Estimated by a model fitted to DFT

orthorhombic Si2N2O, interstitial Co next to interstitial Ni by ML-predicted HSE06 → complex binding energy with E_F at the valence band's top -1.59 eV